Approximate values: calculated results with some random noise added.

The entry for the H-Sn pair (H_i–Sn_In) in IGZO (InGaZnO4) (P2/m, an ordered alloy) records the approximate r²SCAN binding energy ((Sn_In–H_i)^{••} from Sn_In^{•} + H_i^{•}, > 0 is attractive) as -0.33 eV.
Approximate r²SCAN binding energy ((As_Si–Va_C)^{••} from As_Si^{•} + Va_C^{•}, > 0 is attractive) for As on Si's site next to a vacancy of C in 4H-SiC (P63mc): about 0.47 eV.
The approximate r²SCAN value of the binding energy ((Si_Sb–Va_Sb)′′ from Si_Sb′ + Va_Sb′, > 0 is attractive) for the vacancy-Si pair (VSb–SiSb) in gallium antimonide (GaSb) (remark: Si_Sb–v_Sb(-2) can rearrange into a lower defect; the host may rearrange around Si_Sb–v_Sb(-2); Si_Sb–v_Sb can rearrange into a lower defect; v_Sb(-1) can rearrange into a lower defect; v_Sb can rearrange into a lower defect) is -0.19 eV.
Using approximate r²SCAN, we find that the binding energy ((Al_Hf–Ta_Hf)′′ from Al_Hf′ + Ta_Hf′, > 0 is attractive) for the Ta-Al pair (TaHf–AlHf) in monoclinic hafnium oxide (P21/c) is -0.4 eV.
Method: approximate HSE; property: binding energy (Fermi energy at mid-gap, > 0 is attractive); structure: the vacancy-Hf pair (VAl–HfAl) in rhombohedral lanthanum aluminate; value: about -0.02 eV.
Property: binding energy ((C_O–K_i)′ from C_O′′ + K_i^{•}, > 0 is attractive); system: the K-C pair (K_i–C_O) in alpha-quartz silica; approximate HSE value: about 3.3 eV.
Our approximate r²SCAN estimate of the binding energy ((Te_Sb–Va_Sb)^{••} from Te_Sb^{•} + Va_Sb^{•}, > 0 is attractive) for the vacancy-Te pair (VSb–TeSb) in gallium antimonide (GaSb) (remark: the host may rearrange around Te_Sb–v_Sb(+2); Te_Sb–v_Sb can rearrange into a lower defect; v_Sb can rearrange into a lower defect) is -0.18 eV.
Applied to O on P's site next to S on P's site in zinc-blende GaP (F-43m) (remark: the host may rearrange around O_P–S_P(0)), approximate HSE gives the binding energy ((O_P–S_P)^{×} from O_P′ + S_P^{•}, > 0 is attractive) as 0.95 eV.
For the Ca-Be pair (CaAl–BeAl) in aluminum nitride (AlN), we find the approximate HSE binding energy ((Be_Al–Ca_Al)^{×} from Be_Al^{×} + Ca_Al^{×}, > 0 is attractive) to be about 0.71 eV.
Within the approximate HSE approximation, the binding energy (Fermi energy at mid-gap, > 0 is attractive) for La on Zr's site next to Ta on Hf's site in HfZrO4 (Pc, an ordered alloy) takes the value 0.44 eV.
For the vacancy-Mg pair (VSr–MgTi) in tetragonal strontium titanate (remark: sensitive to the host's soft mode; the perfect host can distort, which the reference lacks; Mg_Ti–v_Sr(-4) may not be converged), the approximate r²SCAN binding energy ((Mg_Ti–Va_Sr)′′′′ from Mg_Ti′′ + Va_Sr′′, > 0 is attractive) is 0.00 eV.
Result for the H-O pair (H_i–O_N) in c-boron nitride, approximate PBE0 level, binding energy ((O_N–H_i)^{×} from O_N^{•} + H_i′, > 0 is attractive): 2.08 eV.
Result for the Hf-B pair (HfSi–BSi) in β-silicon nitride, approximate HSE level, binding energy ((B_Si–Hf_Si)^{×} from B_Si^{×} + Hf_Si^{×}, > 0 is attractive): 0.19 eV.
